A (111)-oriented surface of Ra₂CaWO₆ (Fm-3m) (from the bulk band edges) was studied in ML-r²SCAN, where its ionization potential (IP) equals 3.3 eV.
α-Eu₂Mo₃O₁₂ was studied in ML-r2SCAN+U+rVV10, with HSE06's ε∞, where its total (electronic + ionic) dielectric constant equals 12.
Within ML-r²SCAN, Sc₆Ru₅Ag (Immm) is found to have a Drude plasma frequency of 5.0 eV.
The (10-14) surface of Th3PuO8 (R-3m) was studied in ML-r²SCAN, where its E_surf equals 1.0 J/m2.
Cu2Ge2MoO8 (P-1) was studied in ML-r²SCAN, where its formation energy equals -1.5 eV atom⁻¹.
Within an ML model of a dielectric-dependent hybrid+SOC, CaZr0.75Hf0.25O3/PbSnO3 on GdScO3(001) (remark: this method failed a lab check) is found to have a valence band offset of CaZr₀.₇₅Hf₀.₂₅O₃ with respect to PbSnO₃ of -0.9 eV.
Within an ML model of a dielectric-dependent hybrid+SOC, Ba0.5Pb0.5Sn0.5Ti0.5O3/KTa0.5Sb0.5O3 on SrHf0.25Ti0.75O3(001) (remark: this method failed a lab check) is found to have a valence band offset of Ba₀.₅Pb₀.₅Sn₀.₅Ti₀.₅O₃ with respect to KTa₀.₅Sb₀.₅O₃ of 1.0 eV.
CuZn(110)/1L PtS₂ was studied in ML-r2SCAN+rVV10 with HSE06 band edges (remark: this method failed a lab check), where its barrier height Φ_Bn equals 1.0 eV.